Surrogate-model predictions

[ML-r2SCAN+rVV10] NbP(001)/Dy(10-11) stack: work of separation = 3.45 J/m²
[ML-r2SCAN+rVV10] interface between Mo(110) and Li3PO4(010) (remark: this method failed a lab check: a work of adhesion's change between two substrates): work of separation = 0.73 J/m²
[ML-r2SCAN+rVV10] Ru4Si3(001)/Fe(110) stack: work of separation = 4.16 J/m²
[ML-r2SCAN+rVV10] CoB(001)/Ru5Si3(100) stack: work of separation = 4.72 J/m²
[ML-r2SCAN+rVV10] GaF3(11-20)/monoclinic ZrO2(110) stack: work of separation = 1.75 J/m²
[ML-r2SCAN+rVV10] Th(111)/La2BiO2(103) stack: work of separation = 1.6 J/m²
[ML-r2SCAN+rVV10] interface between Na(110) and TaSi2(10−11) (remark: this method has passed no lab check, and failed one on pairs that react): work of separation = 1.27 J/m²
[ML-r2SCAN+rVV10] Ir2Si(001)/YB2(10-11) stack: work of separation = 3.94 J/m²
[ML-r2SCAN+rVV10] V2GaC(0001)/Mg3Sb2(0001) stack (remark: this method failed a lab check: work of separation): work of separation = 2.68 J/m²
[ML-r2SCAN+rVV10] Zr3O(10-11)/Ca(100) stack: work of separation = 1.62 J/m²
[ML-r2SCAN+rVV10] NbC(100)/ScSe(100) stack: work of separation = 1.12 J/m²
[ML-r2SCAN+rVV10] TiH2(101)/HfRu(111) stack: work of separation = 3.11 J/m²
[ML-r2SCAN+rVV10] Nb3S4(11-20)/CdCN2(01-12) stack (remark: this method failed a lab check: work of separation): work of separation = 0.71 J/m²
[ML-r2SCAN+rVV10] Rh(111)/BAs(111)A stack (remark: this method failed a lab check: work of separation): work of separation = 3.84 J/m²
[ML-r2SCAN+rVV10] TiW(111) [bcc (111)]/δ-NbN(100) stack: work of separation = 3.65 J/m²
[ML-r2SCAN+rVV10] Pm-3m TiIr3(100) on P42/nmc ZrO2(100) (remark: this method failed a lab check: work of separation): work of separation = 2.2 J/m²
[ML-r2SCAN+rVV10] Zr3Te(101)/Sn(100) stack: work of separation = 2.02 J/m²
[ML-r2SCAN+rVV10] interface between RuAl(110) and YTaO4(010) (remark: this method failed a lab check: a work of adhesion's change between two substrates): work of separation = 1.15 J/m²
[ML-r2SCAN+rVV10] P42/n Hf3Ge(110) on Fm-3m NiSi2(110): work of separation = 3.81 J/m²
[ML-r2SCAN+rVV10] MgB2(10-11)/KZnF3(100) stack (remark: this method failed a lab check: work of separation): work of separation = 1.43 J/m²
[ML-r2SCAN+rVV10] Er2O2Se(0001)/InBO3(10-14) stack: work of separation = 1.32 J/m²
[ML-r2SCAN+rVV10] VN(100)/K3As(10-11) stack (remark: this method failed a lab check: work of separation): work of separation = 0.48 J/m²
[ML-r2SCAN+rVV10] NdZn(110)/YSi(001) stack: work of separation = 1.93 J/m²
[ML-r2SCAN+rVV10] ZrH2(101)/Mg3BN3(10-12) stack (remark: this method failed a lab check: work of separation): work of separation = 1.94 J/m²
[ML-r2SCAN+rVV10] Zr9S2(101)/Nb3Ge(100) stack: work of separation = 3.76 J/m²
[ML-r2SCAN+rVV10] PdHg(111)/LaS(100) stack: work of separation = 2.05 J/m²
[ML-r2SCAN+rVV10] Ni(111) on CaWO4(001) (scheelite structure) (remark: this method failed a lab check: a work of adhesion's change between two substrates): work of separation = 0.92 J/m²
[ML-r2SCAN+rVV10] RbLuO2(10-14)/rhombohedral GeTe(11-20) stack: work of separation = 0.45 J/m²
[ML-r2SCAN+rVV10] TaB2(10-11)/cubic La(111) stack: work of separation = 2.99 J/m²
[ML-r2SCAN+rVV10] interface between V(110) and O-terminated PtCoO2(0001) (remark: this method has passed no lab check, and failed one on pairs that react): work of separation = 6.21 J/m²
[ML-r2SCAN+rVV10] Mg(0001) on Ta2C(0001) (anti-CdI2 structure) (remark: this method has passed no lab check, and failed one on pairs that react): work of separation = 3.09 J/m²
[ML-r2SCAN+rVV10] interface between Sr(111) and Nb2C(01−11) (remark: this method has passed no lab check, and failed one on pairs that react): work of separation = 1.75 J/m²